Surrogate-model predictions for possibly hypothetical materials (not simulated directly).

Q: What does ML-r²SCAN + SOC give for S2H6Se (P43212)?
A: The Eg (r2SCAN+SOC) is 3.7 eV.

Task: estimate the ML-r²SCAN + SOC result for Sr2SnO4 (Pbam, no. 55).
Answer: Eg (r2SCAN+SOC) 3.1 eV

Q: What does ML-r²SCAN + SOC give for K2CeBr2C4 (C2/m)?
A: The Eg (r2SCAN+SOC) is 0.5 eV.

Q: What does ML-r²SCAN + SOC give for Na3BP2 (C2/c, no. 15)?
A: The Eg (r2SCAN+SOC) is 2.1 eV.

Task: estimate the ML-r²SCAN + SOC result for Na5CuO2S (P4/mmm, no. 123).
Answer: Eg (r2SCAN+SOC) 2.1 eV

Q: What does ML-r²SCAN + SOC give for Li4Mg3O5 (R-3m, no. 166)?
A: The Eg (r2SCAN+SOC) is 5.6 eV.

Q: What does ML-r²SCAN + SOC give for NaMgI3 (Cmcm, no. 63)?
A: The Eg (r2SCAN+SOC) is 3.6 eV.

Task: estimate the ML-r²SCAN + SOC result for PbS2 (Pnnm, no. 58).
Answer: Eg (r2SCAN+SOC) 0.4 eV

Q: What does ML-r²SCAN + SOC give for Rb2Ba3Cu2As2O10 (C2/m, no. 12)?
A: The Eg (r2SCAN+SOC) is 1.9 eV.

Q: What does ML-r²SCAN + SOC give for BaTi14V6O35 (I-42m, no. 121)?
A: The Eg (r2SCAN+SOC) is 0.5 eV.

Q: What does ML-r²SCAN + SOC give for AmBi2AlO6 (R3, no. 146)?
A: The Eg (r2SCAN+SOC) is 0.6 eV.

Q: What does ML-r²SCAN + SOC give for KBH10C4Br2 (P-1)?
A: The Eg (r2SCAN+SOC) is 5.0 eV.

Q: What does ML-r²SCAN + SOC give for Ag2CdTeSe3S (Cm, no. 8)?
A: The Eg (r2SCAN+SOC) is 0.6 eV.

Task: estimate the ML-r²SCAN + SOC result for BiMgSeI3 (P3m1).
Answer: Eg (r2SCAN+SOC) 1.3 eV

Task: estimate the ML-r²SCAN + SOC result for Si5H7N9 (Pc, no. 7).
Answer: Eg (r2SCAN+SOC) 5.0 eV

Q: What does ML-r²SCAN + SOC give for Ba2TiO4 (I4/mmm, no. 139)?
A: The Eg (r2SCAN+SOC) is 2.3 eV.

Task: estimate the ML-r²SCAN + SOC result for Sr6P2O3 (I4/mmm).
Answer: Eg (r2SCAN+SOC) 1.5 eV

Task: estimate the ML-r²SCAN + SOC result for Sr5Bi2O2 (C2/m, no. 12).
Answer: Eg (r2SCAN+SOC) 0.8 eV

Q: What does ML-r²SCAN + SOC give for Sr5As4 (Cmce)?
A: The Eg (r2SCAN+SOC) is 0.8 eV.

Q: What does ML-r²SCAN + SOC give for CaSc2H8 (Immm, no. 71)?
A: The Eg (r2SCAN+SOC) is 0.8 eV.

Task: estimate the ML-r²SCAN + SOC result for Li2La6Si3At2Cl6 (Pnma, no. 62).
Answer: Eg (r2SCAN+SOC) 0.2 eV

Task: estimate the ML-r²SCAN + SOC result for CsH4Br3 (C2/m, no. 12).
Answer: Eg (r2SCAN+SOC) 4.3 eV

Task: estimate the ML-r²SCAN + SOC result for AuP2O6 (P4332).
Answer: Eg (r2SCAN+SOC) 1.3 eV

Q: What does ML-r²SCAN + SOC give for LaICl2 (P21/m, no. 11)?
A: The Eg (r2SCAN+SOC) is 2.9 eV.

Q: What does ML-r²SCAN + SOC give for Ca4PuNbAg2O12 (P1, no. 1)?
A: The Eg (r2SCAN+SOC) is 0.6 eV.

Task: estimate the ML-r²SCAN + SOC result for ordered Sr0.5Ca0.5AgP (P-3m1, no. 164).
Answer: Eg (r2SCAN+SOC) 0.4 eV

Task: estimate the ML-r²SCAN + SOC result for Ba15Sc2In3P15 (Pnma, no. 62).
Answer: Eg (r2SCAN+SOC) 1.2 eV

Task: estimate the ML-r²SCAN + SOC result for Cs6K4NaBi2Cl9F8 (P1, no. 1).
Answer: Eg (r2SCAN+SOC) 3.9 eV

Task: estimate the ML-r²SCAN + SOC result for Cs2HgPo (Fm-3m, no. 225).
Answer: Eg (r2SCAN+SOC) 1.5 eV

Task: estimate the ML-r²SCAN + SOC result for Rb3YF6 (I4/mmm, no. 139).
Answer: Eg (r2SCAN+SOC) 6.1 eV

Task: estimate the ML-r²SCAN + SOC result for Rb2SnS3 (P-31c).
Answer: Eg (r2SCAN+SOC) 2.4 eV

Task: estimate the ML-r²SCAN + SOC result for Ac3LaTa2S2N6 (P21).
Answer: Eg (r2SCAN+SOC) 1.5 eV